Estimated by a model fitted to DFT

| formula | symmetry | system | functional | remark | result |
|---|---|---|---|---|---|
| 4H-SiC | P63mc | S on C's site next to Te on C's site | ML-predicted HSE06 | shallow levels aren't counted | transition level above valence band (+1/0) 2.7 eV |
| monoclinic HfO2 | - | As_O–W_Hf complex | ML-estimated HSE06 | - | binding energy (positive if they attract) (As_O(+1) + W_Hf(+2) → As_O–W_Hf(+3)) 0.34 eV |
| alpha-Al2O3 | R-3c, #167 | Ag_Al–Ga_Al complex | ML-HSE06 | shallow levels aren't counted | transition level above valence band (0/-1) 1.31 eV |
| cubic diamond (C) | - | Ag_C–Al_C complex | ML-HSE06 | shallow levels aren't counted | transition level above valence band (+1/0) 0.98 eV |
| monoclinic ZrO2 | - | Mg_Zr–O_i complex | ML-predicted HSE06 | shallow levels aren't counted | transition level above valence band (-2/-4) 2.93 eV |
| wurtzite GaN | - | Ba_Ga–F_i complex | estimated HSE06 | - | binding energy (positive if they attract) (Ba_Ga(+1) + F_i(+1) → Ba_Ga–F_i(+2)) 0.83 eV |